props['O0.4Mn0.6']['ML-estimated electron effective mass m_e*'] = '1.12 m_e'

Likewise, Mg0.95Ge0.05Se possesses an ML-estimated conduction-band effective mass of 0.56 m₀.